Neural-network predictions (not first-principles results)

Q: What does ML-DFT (r2SCAN) give for AsCsO₈V₂ [P-3, no. 147]?
A: The electron mass (in the ab plane) is 2.30 m_e.

Task: estimate the ML-r2SCAN+rVV10 result for BaK₂Pa₂S₇ [I4/mmm, no. 139].
Answer: electron mass (in the ab plane) 3.0 m_e